Estimates, from a fitted model

# ML-estimated formation enthalpy [eV/atom]; ML-estimated thermal conductivity k [W/(m K)]; ML-estimated Young's modulus [GPa]; ML-estimated incompressibility [gigapascals]
MgF3 is -3.0, 7.8, 85, 44
YNi₄Mg is -0.38, 24.6, 157, 130
Rb₁₅AlSb₆ is -0.52, 0.54, 15.1, 14
PrOF is -4.2, 4.90, 153, 120
Li₂WBr₃.₃₆O₂.₆₄ is -1.7, 1.29, 26.1, 18
Yb₀.₀₁Ba₀.₉₉Sn₃ is -0.55, 4.52, 43.5, 33
Bi₃Rh is -0.16, 6.2, 63, 68
RbV₂H₅O₈ is -1.7, 1.35, 37.7, 28
R-3m Dy2Se3 is -2.1, 2.01, 71, 58
Ti2P3 is -1.0, 8.7, 202, 130
CdSb₂ is -0.03, 2.11, 42.6, 34
Tl(LiTe)₂ is -0.74, 0.71, 24.5, 22
P4/nmm GdTeBr is -1.8, 1.18, 40.9, 30
GdP₂Rh₃ is -1.1, 10.9, 207, 170
Zr3Co2F16 is -3.5, 2.03, 43.1, 14
Fe₀.₅Bi₂.₅O₄ is -1.3, 1.35, 78, 59
LiSeO₃ is -1.4, 1.76, 57, 36
MnSnAg₂Se₄ is -0.42, 0.66, 36.2, 45
K₃GdTe₂O₉ is -2.1, 2.20, 96, 75
Br₂Te is -0.32, 0.97, 19.0, 13
NdAl3Fe is -0.45, 5.5, 139, 90
PbTe₂ is -0.25, 0.92, 45.7, 39
LaZn6Si3N9 is -0.8, 4.26, 211, 170
NbGe is -0.48, 15.6, 234, 170